{"formula": "HgMgSe (Hg content 18.75%)/InAlP (In content 68.75%) heterojunction on a (001) Ge0.875Sn0.125 substrate", "xc": "ML-HSE06+SOC", "remark": "this method failed a lab check", "electron barrier from the first layer into the second [eV]": 0.32}